The numbers that follow are not calculations or measurements: all are machine-learned estimates of what the specified method would give. Some random noise has been added.

The ML-predicted r2SCAN+rVV10 result for the separation energy per unit area (after relaxation, impurity kept on the side that minimizes the energy) of Mg(0001) on MoB$_2$(10$\bar{1}$4) with 5.1 atoms of sulfur per square nanometre between them (remark: this method has passed no lab check, and failed one on pairs that react) is 1.2 J/m².
ML-predicted HSE | the Sb$_\text{Zn}$–Co$_\text{i}$ pair in cubic TeZn | E$_{bind}$ for neutral pair from neutral constituents (energy cost of separating the pair) | 1.4 eV
Based on ML-predicted HSE, the pair binding energy (energy cost of separating the pair) for neutral pair from neutral constituents for S(i)–Zn(i) in β-trisilicon tetranitride is estimated at about 3.5 eV.
System: a single carbon interstitial at the buried interface of ZrGe$_2$ (C49)-covered Si(001) (remark: an idealized interface); functional: ML-predicted r²SCAN; minimum segregation energy (interface minus semiconductor interior, at the most favourable site): about -1.9 eV.
ML-predicted HSE predicts the Eb (neutral pair from neutral constituents, isolated defects minus complex) for the Y-Te pair (Y_Si–Te_Si) in Si-I to be 2.6 eV.
This section concerns Pb(001) in contact with TaSi$_2$(10$\bar{1}$1) across an interface containing 1.1e15 atoms/cm² of carbon (remark: not checked against measurements), whose separation energy per unit area (after relaxation, impurity kept on the side that minimizes the energy) in ML-predicted r²SCAN is about 0.6 J/m².
Q: What is the ML-predicted HSE binding energy (neutral defects, energy released on pairing) for a silver dopant on an indium site complexed with an indium monovacancy in InP? A: 0.1 eV.
ML-predicted r2SCAN+rVV10 predicts the work of adhesion (energy per area to part the interface into relaxed surfaces, leaving the impurity where the energy is lower) for the Cu(001)-on-V-terminated V$_2$AlC(0001) interface carrying chlorine at a coverage of 0.38 ML (remark: this method has passed no lab check, and failed one on pairs that react) to be 0.6 J/m².
At the ML-predicted r2SCAN+rVV10 level, the work of separation after relaxation for Rh(111) bonded to PtCoO$_2$(01$\bar{1}$2) with 7.2 atoms of silicon per square nanometre in between (remark: this method has passed no lab check, and failed one on pairs that react) is 2.7 J/m².
ML-predicted r²SCAN predicts the interfacial work of separation (both surfaces relaxed, impurity retained by the one that binds it more strongly) for the Ag(001)/TaSi$_2$(11$\bar{2}$1) stack with 1.0e15 atoms/cm² of sulfur between the layers (remark: not checked against measurements) to be 0.68 J/m².
Estimated binding energy (positive if they attract) (between neutral defects) for the sodium–copper complex (Na(Si)–Cu(Si)) in zinc-blende Si0.5Ge0.5 (an ordered alloy) (ML-predicted HSE): about 1.3 eV.
We report the ML-predicted HSE binding energy (positive if they attract) (between neutral defects) for a carbon–vacancy defect pair (CS–VMo) in 2H-MoS2 as 0.91 eV.
The entry for the Mo_i defect at the interface between La (fcc) and SiGe(110) (remark: an idealized interface) records the ML-predicted r²SCAN bulk-to-interface segregation energy as about -1.6 eV.
In ML-predicted r²SCAN, the dopant segregation energy associated with substitutional boron at the junction of Pt$_2$Sn$_3$ and Si(110) (remark: an idealized interface) is -0.36 eV.
